Task: estimate the ML-r2SCAN result for Sc and Sn on each other's sites in Sc7SnS5 in Cmcm (charge: 0).
Answer: E_f (close antisite pair) 4.1 eV

Q: What does ML-r2SCAN give for one aluminum and one indium atom with their lattice sites swapped in ordered In0.75Al0.25P in P-43m, #215 (charge: 0)?
A: The E_f (close antisite pair) is -0.1 eV.

Task: estimate the ML-r2SCAN+rVV10 result for one magnesium and one zinc atom with their lattice sites swapped in ordered TiMg0.5Zn0.5Bi2 in I-4m2, #119 (charge: 0).
Answer: E_f (close antisite pair) 0.0 eV

Task: estimate the ML-r2SCAN result for one barium and one silicon atom with their lattice sites swapped in BaY4Si3O13 in P63, #173 (charge: 0).
Answer: E_f (close antisite pair) 6.5 eV

Q: What does ML-r2SCAN give for Mg and Pd on each other's sites in YbMgPd in Pnma (charge: 0)?
A: The E_f (close antisite pair) is 1.2 eV.

Task: estimate the ML-r2SCAN result for one boron and one zirconium atom with their lattice sites swapped in Zr4BC2 in Cmcm, #63 (charge: 0).
Answer: E_f (close antisite pair) 8.1 eV

Task: estimate the ML-r2SCAN result for one titanium and one sulfur atom with their lattice sites swapped in AuTi4S8 in F-43m, #216 (charge: 0).
Answer: E_f (close antisite pair) 5.8 eV

Q: What does ML-r2SCAN give for one indium and one magnesium atom with their lattice sites swapped in TbMgIn in P-62m, #189 (charge: 0)?
A: The E_f (close antisite pair) is 1.0 eV.